calcium scandate in #63, F atom occupying an O lattice site (FO) / ML-r2SCAN with HSE06 band edges (remark: further charges may be stable) / (0/1−) thermodynamic transition level above the valence band edge 4.9 eV